Approximate values: calculated results with some random noise added.

The short answer is that the approximate DFT-r2SCAN upper-bound estimate of the three-dimensional migration energy barrier for V_La-mediated Y_La diffusion in La2O3 (#164, hexagonal, 3- charge state) is about 2.26 eV.
For the upper-bound estimate of the three-dimensional migration energy barrier of diffusion of interstitial Li in BeO (#186, wurtzite, 1+ charge state), approximate DFT-r2SCAN yields about 1.24 eV.
Applied to diffusion of interstitial Ag in Al2O3 (#167, corundum, 1+ charge state), approximate DFT-r2SCAN gives the upper-bound estimate of the three-dimensional migration energy barrier as about 1.4 eV.
The value we adopt for the approximate DFT-r2SCAN upper-bound estimate of the three-dimensional migration energy barrier of diffusion of interstitial Si in TiO2 (#136, rutile, 4+ charge state) is 1.8 eV.
What does approximate DFT-r2SCAN give for the upper-bound estimate of the three-dimensional migration energy barrier of V_Ga-mediated Ca_Ga diffusion in GaN (4- charge state) (remark: The guest and the vacancy have formal charges of one sign, so they may repel, and be kept together only by the definition)? about 2.53 eV.
In the case of diffusion of interstitial Cl in Ga2O3 (#12, β-phase, 1+ charge state), the upper-bound migration energy E_m parallel to the (2 0 -1) plane from approximate DFT-r2SCAN is 2.37 eV.
For reference, the approximate DFT-r2SCAN upper-bound migration energy E_m parallel to the (2 0 -1) plane for diffusion of interstitial Br in Al2O3 (#12, θ-phase, 1- charge state) (remark: In r2SCAN a form with the displaced host atom further from the guest, or the host further rearranged, lies up to 0.5 eV below the lowest compact form) is 3.57 eV.
For reference, the approximate DFT-r2SCAN upper-bound estimate of the three-dimensional migration energy barrier for Mn migration by the interstitial mechanism in Al2O3 (C2/m, θ-phase, charge +2, unpaired electrons: 5) is 1.92 eV.
For V_Zr-mediated Sc_Zr diffusion in ZrO2 (#14, monoclinic, 5- charge state) (remark: The guest and the vacancy have formal charges of one sign, so they may repel, and be kept together only by the definition), we find the approximate DFT-r2SCAN upper-bound migration energy E_m parallel to the (1 0 0) plane to be about 2.2 eV.
The upper-bound estimate of the three-dimensional migration energy barrier for V_O-mediated S_O diffusion in Al2O3 (#12, θ-phase, 2+ charge state), according to approximate DFT-r2SCAN, is about 3.9 eV.
We consider V_Al-mediated Si_Al diffusion in Al2O3 (#167, corundum, 2- charge state), for which the approximate DFT-r2SCAN upper-bound estimate of the three-dimensional migration energy barrier is 2.27 eV.
In approximate DFT-r2SCAN, the upper-bound estimate of the three-dimensional migration energy barrier associated with diffusion of interstitial Hf in AlN (4+ charge state) (remark: In r2SCAN a form with the displaced host atom further from the guest, or the host further rearranged, lies up to 0.6 eV below the lowest compact form) is 1.72 eV.
We report the approximate DFT-r2SCAN upper-bound estimate of the three-dimensional migration energy barrier for F migration by the interstitial mechanism in ZnO (P63mc, wurtzite, charge -1) as 0.91 eV.
